Rough figures, taken from calculations and perturbed at random

approximate HSE06 predicts that B at a Ga site next to a Ga vacancy in zinc-blende GaAs (remark: B_Ga–v_Ga can rearrange into a lower defect; v_Ga can rearrange into a lower defect) has a binding energy (positive if they attract) (B_Ga(0) + v_Ga(-1) → B_Ga–v_Ga(-1)) of 0.23 eV. approximate HSE06 gives Al at a site normally held by Si directly beside one La atom in place of a host Hf atom in hafnon (HfSiO4) (remark: Al_Si–La_Hf can rearrange into a lower defect) a binding energy (positive if they attract) (Al_Si(-1) + La_Hf(-1) → Al_Si–La_Hf(-2)) of -0.57 eV. approximate HSE06 predicts that the Al-on-Hf substitution paired with one Li atom in an interstitial position at nearest-neighbour distance in baddeleyite-type HfO2 has a binding energy (positive if they attract) (Al_Hf(0) + Li_i(+1) → Al_Hf–Li_i(+1)) of 0.79 eV. approximate HSE06 gives S substituting for O and a single Hf atom replacing Ga on neighbouring sites in β-Ga2O3 a binding energy (positive if they attract) (between neutral defects) of -0.7 eV. approximate HSE06 predicts that Mg in place of one Al atom beside Ga substituting for Al in w-AlN has a binding energy (positive if they attract) (Ga_Al(0) + Mg_Al(-1) → Ga_Al–Mg_Al(-1)) of 0.17 eV. approximate HSE06 predicts that Zr on La's site next to a vacancy of La in A-La2O3 (remark: a level of Zr_La(0) may be missing) has a binding energy of the complex formed via Zr_La(0) + v_La(-3) → Zr_La–v_La(-3) of 0.43 eV. approximate HSE06 gives B on C's site next to Si on C's site in 4H-SiC a E_B (neutral) of 0.49 eV. approximate HSE06 predicts that a N atom occupying a Se site next to a N atom occupying a Se site in 2H-WSe2 (P63/mmc) (remark: N_Se–N_Se(-2) has its parts in two layers) has a binding energy (positive if they attract) (N_Se(-1) + N_Se(-1) → N_Se–N_Se(-2)) of 0.02 eV. approximate HSE06 gives a F_O substitution next to hafnium substituting for germanium in quartz-type GeO2 a binding energy for all-neutral constituents of -0.11 eV. approximate HSE06 gives N on P's site next to a vacancy of In in zinc-blende InP (F-43m) (remark: N_P–v_In(0) can rearrange into a lower defect; the host may rearrange around N_P–v_In(0); N_P–v_In can rearrange into a lower defect; v_In(0) can rearrange into a lower defect; the host may rearrange around v_In(0); v_In can rearrange into a lower defect) a binding energy of the neutral pair of 0.53 eV. approximate HSE06 gives O on N's site next to a vacancy of N in BN (F-43m) (remark: O_N–v_N can rearrange into a lower defect; v_N can rearrange into a lower defect) an energy gain upon O_N(+1) + v_N(+1) → O_N–v_N(+2) of -0.97 eV. approximate HSE06 gives the Ca_Zr-Sc_Zr complex in monoclinic ZrO2 (P21/c) a complex binding energy for total charge -3 of -0.24 eV. approximate HSE06 gives a nearest-neighbor pair of a vacancy on the Zn site and substitutional Ag on the Zn sublattice in wurtzite ZnO a pair binding energy at total charge 0 of 0.59 eV. approximate HSE06 predicts that Ga on Si's site next to Mg on Si's site in alpha-quartz SiO2 (P3221) has a binding energy (positive if they attract) (Ga_Si(-1) + Mg_Si(-1) → Ga_Si–Mg_Si(-2)) of -0.18 eV. approximate HSE06 gives the first-neighbour pair formed by C substituting for Ga and a vacancy on the Ga sublattice in wurtzite GaN (P63mc) a pair binding energy at total charge -1 of 2.13 eV. approximate HSE06 gives the P-on-Si substitution directly beside Ti at a site normally held by Si in β-Si3N4 (remark: some electrons of P_Si–Ti_Si(-3) may be the host's own) a binding energy (positive if they attract) (P_Si(-2) + Ti_Si(-1) → P_Si–Ti_Si(-3)) of -0.08 eV.